Estimates, from a fitted model

# ML-estimated coefficient of thermal conductivity [W/(m K)]; ML-estimated Young's modulus E [GPa]; ML-estimated point of fusion [K]; ML-estimated Debye θ [kelvin]; ML-estimated energy of formation [eV/atom]
Zn0.7728Pt0.0672Be0.04Mg0.12Se = 2.81, 69, 1500, 260, -0.87
HoInSb₂ = 14.9, 71, 1200, 210, -0.65
Nd₂Ge₂O₇ = 2.21, 150, 1700, 430, -2.90
YB₅.₆₄₃O₀.₀₅₇ = 40.5, 200, 2600, 700, -0.48
HfSr₂Al₂Te₇ = 0.52, 40, 1300, 180, -1.16
TbTlS3 = 1.12, 55, 1200, 210, -1.28
Al0.49In0.51As = 7.8, 90, 1400, 300, -0.44
RbBaF₃ = 1.89, 45, 1300, 240, -3.64
RbEuBr3 = 0.83, 22, 960, 140, -2.26
MnBiO₂ = 13.0, 90, 1400, 240, -1.52
CaAg₂Sb₄O₁₂ = 3.40, 180, 1500, 440, -1.62
Cd3Se2IBr = 0.65, 29, 1000, 150, -0.76
SrSiF6 = 2.68, 67, 890, 370, -3.81
Sr2As7Ni12 = 8.1, 150, 1400, 330, -0.51
K4Zn3Ge2As6 = 1.60, 43, 1100, 230, -0.44
Zn₀.₂₈Co₀.₇₂S (P6₃mc, No. 186) = 5.4, 90, 1500, 340, -0.64
SiHgSb₂ = 2.39, 63, 720, 200, 0.03
Pm-3m LaB5.89Au0.2 = 62, 300, 2800, 710, -0.50
BeAg₂SnS₄ = 0.87, 60, 1200, 260, -0.52
ZrFeSn = 5.5, 160, 1700, 350, -0.46
Cu₃NbS₃.₆₇Se₀.₃₃ = 3.11, 64, 1400, 290, -0.70
Pd₂.₆₉Au₀.₃₁Pb = 13.8, 120, 1300, 220, -0.30
CeZr₄P₁₂ = 3.91, 170, 1700, 460, -1.01
CuCo₀.₁₉Pb₁.₈₁O₄ = 1.95, 77, 1200, 250, -1.00